Calculated results with some random noise added

| Formula | Symmetry | Case | Theory | Remark | (0/-1) thermodynamic transition level above the valence band edge [eV] |
|---|---|---|---|---|---|
| α-quartz SiO2 | P3221 | Al on Si's site next to Mg on Si's site | approximate HSE06 | the host may rearrange around Al_Si–Mg_Si(0) | 2 |